Approximate values: calculated results with some random noise added.

For a system consisting of the cubic Si (100)/monoclinic Cu2SiS3 (010) interface, the approximate r2SCAN+rVV10 with HSE06 band edges band offset CBM(Si) − CBM(Cu2SiS3) is -1.03 eV.
With the approximate r²SCAN functional, the highest transition-state energy among solute hops for diffusion of the Ca_Cd-v_Cd complex in CdTe (q = -2) works out to about 0.07 eV.
Estimated complex binding energy for neutral defects (energy cost of separating the pair) for the Si–N complex (SiHf–NO) in hafnon (HfSiO4) (approximate HSE): 0.5 eV.
In the case of CdCl2 on PtTeSe (remark: this method failed a lab check: barrier for holes), the band offset VBM(PtTeSe) − VBM(CdCl2) from approximate r2SCAN+rVV10 with HSE06 band edges is about 2.9 eV.
The work of separation without relaxation for monolayer Bi2Se3 on VSe2, according to approximate r2SCAN+rVV10, is about 0.1 J/m2.
The approximate HSE06+SOC number for the band offset CBM(Al0.875Ga0.125Sb) − CBM(CdS0.3125Se0.6875) of the CdS1−xSex (x = 0.6875)–AlxGa1−xSb (x = 0.875) heterointerface on a (110) Al0.875Ga0.125Sb substrate (remark: this method failed a lab check: barrier for electrons) is about 1.25 eV.
System: the vacancy–vacancy complex (VO–VO) in monoclinic ZrO2 (remark: at or just beyond a band edge in HSE06); functional: approximate r²SCAN; (3-/2-) charge transition level above the VBM: about 4.51 eV.
The change in n-type Schottky barrier height that approximate HSE06+SOC assigns to B in a void of the film (site 2, with 3 Ti, 2 Ge and 4 Si as neighbours) at a contact of amorphous Ti0.50(Si,Ge)0.50 on Si0.5Ge0.5, sample 16 is -0.19 eV.
The approximate r2SCAN with HSE06 band edges value of the Schottky barrier Φ_n for the GaN (0001)/TaB interface (remark: this method failed its lab check) is 1.40 eV.
Turning to the N–Be complex (NP–BeIn) in InP, the approximate HSE complex binding energy for neutral defects (energy cost of separating the pair) amounts to -0.01 eV.
The approximate r2SCAN+rVV10 with HSE06 band edges prediction for the band offset CBM(NaHoS2) − CBM(Mg2Si) of the rhombohedral NaHoS2 (0001)/antifluorite Mg2Si (111) interface (remark: 4f levels left out) is about 0.26 eV.
The entry for interfacial As-site N in the AlAs/GaAs(001) heterostructure (1.56 × 10¹⁴ atoms per square centimeter) records the approximate r²SCAN energy at the As site in bulk GaAs relative to the main interface site as about 1.2 eV.
Question: For Si-site C at the junction of amorphous Ti0.62(Si,Ge)0.38 with Si0.5Ge0.5 (sample no. 1, layer 3, site no. 2, local environment: 2 Ge, 2 Si), what is the E_seg relative to the bulk in approximate r2SCAN (VASP, unrelaxed, k points: 4)? Answer: -0.27 eV.
The (2+/3+) charge transition level above the VBM that approximate HSE assigns to Al on Si's site next to S on O's site in α-quartz SiO2 (P3221) (remark: Al_Si–S_O(+3) may not be converged) is about 0.4 eV.
The approximate HSE data give the (0/1+) charge transition level below the CBM for the Y–La complex (YCa–LaCa) in α-CaF2 (remark: the host may rearrange around La_Ca–Y_Ca(0)) as 1.1 eV.
